Machine-learning estimates, not calculations

P6$_3$/mmc Er (0001) on R$\bar{3}$ BiI$_3$ (0001) was studied in ML-predicted r2SCAN+rVV10 (remark: this method failed a lab check: work of separation), where its work of separation equals 1.73 J/m².

Within ML-predicted r2SCAN+rVV10, I4/mcm CuAl$_2$ (110) on F$\bar{4}$3m InP (111)B (remark: this method failed a lab check: work of separation) is found to have a work of separation of 1.6 J/m².

Pd (001) deposited on WB (110) was studied in ML-predicted r2SCAN+rVV10 (remark: this method has passed no lab check, and failed one on pairs that react), where its work of separation equals 4.14 J/m².

Fm-3m NdTe(100) on P-3m1 MgCl2(0001) was studied in ML-predicted r2SCAN+rVV10 (remark: this method failed a lab check: work of separation), where its work of separation equals 0.2 J/m².